Within ML-r2SCAN, the (111) surface plane of W2Si in I4/mcm is found to have an E_vac − E_F of 4.5 eV.